Surrogate-model predictions

## CdAs₂(110) with a Ni₃S₂(213̄1) overlayer
estimated r²SCAN+rVV10 results
remark: this method failed a lab check: work of separation
work of separation: 0.77 J m⁻²

## Sr₂NBr(101̄4) with a TaO₂(100) overlayer
estimated r²SCAN+rVV10 results
remark: this method failed a lab check: work of separation
work of separation: 0.65 J m⁻²

## Cu(001) on ReB2(10−10) (rhenium diboride structure)
estimated r²SCAN+rVV10 results
remark: this method has passed no lab check, and failed one on pairs that react
work of separation: 3.96 J m⁻²

## I4/mmm Ba2HfS4(001) on I4/mmm Bi2O2Se(112)
estimated r²SCAN+rVV10 results
work of separation: 0.55 J m⁻²

## TiSi-terminated Mn5Si3-type Ti₅Si₃(0001)/Y(0001) interface
estimated r²SCAN+rVV10 results
remark: this method has passed no lab check, and failed one on pairs that react
work of separation: 2.87 J m⁻²

## Ni₃Si(100) with a NiAl(111) overlayer
estimated r²SCAN+rVV10 results
work of separation: 4.35 J m⁻²

## TiAl₃(001) with a MnAs(101̄0) overlayer
estimated r²SCAN+rVV10 results
work of separation: 2.31 J m⁻²

## Pd₇Se₄(010) with a WC(101̄0) overlayer
estimated r²SCAN+rVV10 results
work of separation: 2.61 J m⁻²

## BeTe(110) with a HoS(100) overlayer
estimated r²SCAN+rVV10 results
remark: this method failed a lab check: work of separation
work of separation: 0.73 J m⁻²

## TiSi₂(010) [Cmcm] with a TiGe₂(111) overlayer
estimated r²SCAN+rVV10 results
work of separation: 2.73 J m⁻²

## Fm-3m Pt(100) on P-3m1 TiTe2(0001)
estimated r²SCAN+rVV10 results
work of separation: 1.75 J m⁻²

## Mo₃Te₄(101̄1) with an YB₄(001) overlayer
estimated r²SCAN+rVV10 results
work of separation: 2.05 J m⁻²

## SrCN₂(011̄2) with a CuScO₂(112̄0) overlayer
estimated r²SCAN+rVV10 results
work of separation: 1.22 J m⁻²

## Cmcm Pd3Te2(010) on P-6m2 ZrTe(10-10)
estimated r²SCAN+rVV10 results
work of separation: 1.2 J m⁻²

## RbCaF₃(100) with a PtIn₂(110) overlayer
estimated r²SCAN+rVV10 results
remark: this method failed a lab check: work of separation
work of separation: 0.53 J m⁻²

## RbAu(110) with a WC(101̄1) overlayer
estimated r²SCAN+rVV10 results
remark: this method failed a lab check: work of separation
work of separation: 1.35 J m⁻²